Machine-learning estimates, not calculations

{"compound": "Mo(110) coating on Cu2O(111)", "method": "ML-estimated r2SCAN+rVV10", "remark": "this method failed a lab check: a work of adhesion's change between two substrates", "work of separation (WoS) [J m⁻²]": 3.01}
{"compound": "Tl(10-10) (P63/mmc) with an Er(10-10) (P63/mmc) overlayer", "method": "ML-estimated r2SCAN+rVV10", "work of interfacial separation [J m⁻²]": 2.09}
{"compound": "Cu(110) (Fm-3m) with a NiSb2(101) (Pnnm) overlayer", "method": "ML-estimated r2SCAN+rVV10", "work of interfacial separation [J m⁻²]": 1.98}
{"compound": "PrPt2(100) (Fd-3m) with a ZrGe2(010) (Cmcm) overlayer", "method": "ML-estimated r2SCAN+rVV10", "work of interfacial separation [J m⁻²]": 3.42}